Within ML-r²SCAN, monoclinic O6 Pa1 Re2 [No. 15] is found to have a shear elastic modulus of 95 GPa.